* CoAl<sub>2</sub>(001) surface in No. 139: ML-r2SCAN meta-GGA specific surface energy 1.40 J/m2
* CaBAsO in No. 186: ML-r2SCAN meta-GGA total (electronic + ionic) dielectric constant 11.0
* TaTi<sub>6</sub>RhO<sub>12</sub> in No. 2: ML-r2SCAN+U (remark: without LO-TO splitting) highest phonon wavenumber at q = 0 (without LO–TO splitting) 695 cm-1
* RbTlUO4 in I4mm: ML-HSE06 hybrid DFT estimated electronic band gap 3.63 eV